{"formula": "CaMg₂Sb₂ (0001) on an InGaAs₂ (112) [zincblende (110)] substrate", "xc": "ML-r²SCAN+rVV10 with HSE06 band edges", "valence band discontinuity ΔE_v (positive if higher in CaMg₂Sb₂) [eV]": 0.2}